Estimates for ideal, clean interfaces

Q: What does ML-predicted r²SCAN+rVV10 give for I41/amd YSi2(103) on P4/mbm Mo3B2(100)?
A: The work of separation is 3.62 J/m².

Q: What does ML-predicted r²SCAN+rVV10 give for P63/mmc Hf(10-10) on I4/mcm SrS2(100) (remark: this method failed a lab check: work of separation)?
A: The work of separation is 3.35 J/m².

Task: estimate the ML-predicted r²SCAN+rVV10 result for cubic Sr3SnO(110) grown on cubic ZrB12(100).
Answer: work of separation 1.53 J/m²

Task: estimate the ML-predicted r²SCAN+rVV10 result for Fm-3m KCl(100) on Fd-3m ZnRh2O4(100).
Answer: work of separation 0.96 J/m²

Task: estimate the ML-predicted r²SCAN+rVV10 result for hexagonal Be(0001) grown on hexagonal TaB2(0001).
Answer: work of separation 4.46 J/m²

Q: What does ML-predicted r²SCAN+rVV10 give for P42/n Zr3Si(110) on Fd-3m HfW2(110)?
A: The work of separation is 5.08 J/m².

Q: What does ML-predicted r²SCAN+rVV10 give for Ni(001)/ZrSi2(001) (remark: this method has passed no lab check, and failed one on pairs that react)?
A: The work of separation is 4.41 J/m².

Task: estimate the ML-predicted r²SCAN+rVV10 result for hexagonal BaAg5(11-21) grown on cubic LaBi(100).
Answer: work of separation 1.1 J/m²